Estimates from a network trained on simulations for possibly hypothetical materials (not simulated directly).

Compound, Space group, Method, States at Fermi level [per eV per atom]
Ta3MnIn2SbTe3, Pmmn, ML-r2SCAN+rVV10, 0.341
Hf4Ta15W6, C2/m, ML-r2SCAN+rVV10, 0.99
ScCrPd6, P4/mmm, ML-r2SCAN meta-GGA, 0.87
Fe2CoPd9, P4/mmm, ML-r2SCAN meta-GGA, 0.63